Formula  Symmetry  Case  Method  Result
monoclinic B1 I1 Mg2 N7 Sc1 Zr3  P21/m, No. 11  at 300 K  ML-r2SCAN meta-GGA  median group velocity of heat-carrying phonons 3.21 km s⁻¹
orthorhombic Co1 Ge2 Y1  Immm, No. 71  -  ML-r2SCAN meta-GGA  electronic density of states at the Fermi level N(EF) 0.385 per eV per atom
triclinic Ge1 Mo2 O8  P-1, No. 2  at 300 K  ML-r2SCAN+U+rVV10  median MFP of heat-carrying phonons 40 nm
rhombohedral Ag1 Al1 Au2 Mg4  R-3m, No. 166  -  ML-r2SCAN meta-GGA  luminous transmittance of a 10 nm thick film 18.7 %
orthorhombic Au4 Ca24 K9 Pd2  Cmmm, No. 65  -  ML-r2SCAN meta-GGA  ρ 2.28 g/cc
Ta2AlC(0001) [P63/mmc] covered by In(110) [I4/mmm]  -  -  ML-r2SCAN+rVV10  work function difference (In minus Ta2AlC) -0.98 eV
orthorhombic Br8 Cu3 Ru1  C222, No. 21  -  ML-r2SCAN+rVV10  electronic density of states at the Fermi level N(EF) 0.452 per eV per atom
rhombohedral As1 Au6 F12  R-3, No. 148  -  ML-r2SCAN meta-GGA  ρλ product along the least favorable axis 248 ×10⁻¹⁶ Ω m²